According to ML-r2SCAN, the (10-11) surface plane of Zr$_3$Nb$_3$Bi$_2$ (R32) has a γ$_{surf}$ of 1.48 J/m².